AlZrY (Cmcm) by ML-r2SCAN meta-GGA => ΔHf -0.3 eV/atom
InMg₂AgTe₄ (I4̄2m), Li dopant on a Mg site (LiMg), at the defect's most favorable μ limit by ML-r²SCAN+rVV10 with HSE06 band edges (remark: further charges may be stable) => energy of defect formation with the Fermi level at the gap centre 0.2 eV
HfNi₂Si₂/GaAs(110) contact by ML-r²SCAN with HSE06 band edges (remark: this method failed a lab check) => Schottky barrier Φn 0.6 eV
melt-quenched amorphous Ga₀.₁₃As₀.₂₃Sb₀.₃₁Te₀.₃₃ by ML-HSE06 hybrid DFT (remark: a learned potential made the glass) => predicted energy gap excluding band tails 1.3 eV